Neural-network predictions

Calculations on an isolated Zr solute atom in body-centered tetragonal In with ML-r²SCAN yield a solution energy referenced to the solute's elemental chemical potential of -0.5 eV.

With ML-r²SCAN, we obtain for a CoPb(10-10) slab [P6/mmm] a r2SCAN-calculated fluorine adsorption energy ΔE_F of -0.7 eV.

With ML-r2SCAN+rVV10, we obtain for the Hf2GeAsTe2 homobilayer (remark: this method failed a lab check) a work of adhesion (Wad) of 0.40 J m⁻².

With ML-r²SCAN, we obtain for SrCa6Mg2 [C2/m] a formation energy per atom of 0.0 eV atom⁻¹.

With ML-r2SCAN+U, we obtain for Cr6Co9Cu4O22 [P-4] an elastic shear modulus of 59 GPa.

Calculations on the (10-13) surface of Zr2(CN2)N2 [P-3m1] with ML-r²SCAN yield a VBM depth below vacuum of 5.7 eV.

Calculations on a Na2FeF4(110) slab [P4_122] with ML-r2SCAN+U yield a VBM depth below vacuum of 4.1 eV.

With ML-r2SCAN+U, we obtain for Fe2GeO5 [Pnma] (remark: without LO-TO splitting) a maximum zone-center phonon frequency (no LO-TO splitting) of 883 cm-1.